crystal  theory  remark  predicted optical band gap (Tauc) [eV]
a-Ta2O5-Al2O3-BaO (molar ratio 64.5:17.3:18.2)  ML-r2SCAN with HSE06's shift  a learned potential made the glass; this method failed a lab check  4.80
a-Te61Y23S16  ML-r2SCAN with HSE06's shift  a learned potential made the glass; this method failed a lab check  1.03
amorphous Ta2O5-doped P2O5 (16 mol% Ta2O5)  ML-r2SCAN with HSE06's shift  a learned potential made the glass; this method failed a lab check  5.26
amorphous Zn95Al5 oxynitride with 27% N  ML-r2SCAN with HSE06's shift  a learned potential made the glass; this method failed a lab check  2.00
a-Te56Ge22S22  ML-r2SCAN with HSE06's shift  a learned potential made the glass; this method failed a lab check  0.78
a-Se42Ge39Si19  ML-r2SCAN with HSE06's shift  a learned potential made the glass; this method failed a lab check  0.95
amorphous Hf69Si27Ta4 oxide  ML-r2SCAN with HSE06's shift  a learned potential made the glass; this method failed a lab check  5.49
a-Al2O3-B2O3-Na2O-TiO2 (molar ratio 38.9:24.1:22.2:14.8)  ML-r2SCAN with HSE06's shift  a learned potential made the glass; this method failed a lab check  4.73